Estimates, from a fitted model

compound | ML-estimated unit-cell parameter c [Å]
In2Ti2S2O5 (I4/mmm) | 22.6
Rh<sub>0.5</sub>Ir<sub>0.5</sub>Te<sub>2</sub> (P-3m1, #164) | 5.7
Ba1.9Ca0.1CuHg0.934O4.11 (P4/mmm) | 11.5
BiGeSe<sub>6</sub> (P6<sub>3</sub>/mmc, #194) | 13.9
AgFeF<sub>5</sub> (P4/n, #85) | 6.9
Cs<sub>5</sub>Zn<sub>19</sub> (I4/m, #87) | 7.7
Ho<sub>0.9</sub>Yb<sub>0.1</sub>Ga<sub>3</sub>B<sub>4</sub>O<sub>12</sub> (R32, #155) | 7.4
Te<sub>2</sub>SnP<sub>5</sub> (I4/mcm, #140) | 11.4
CeGaP<sub>4</sub>Si<sub>2</sub> (P4/mmm, #123) | 8.2
Ba<sub>2</sub>CBrN<sub>2</sub> (R-3m, #166) | 22.5
Rh2Sn2Nd (P4/nmm, tetragonal) | 10.2
Ge<sub>3</sub>B<sub>2</sub>TeO<sub>9</sub> (P-3c1, #165) | 9.5
Ti<sub>1.8</sub>Ir<sub>0.2</sub>O<sub>3</sub> (R-3c, #167) | 15.0
Cu<sub>3</sub>ZrTi<sub>2</sub>O<sub>9</sub> (P-3m1, #164) | 8.9
Mg<sub>0.16</sub>In<sub>0.64</sub>Al<sub>0.1</sub>Li<sub>0.1</sub>B<sub>2</sub> (P6/mmm, #191) | 7.1
CeMg4 (P4/mbm) | 5.2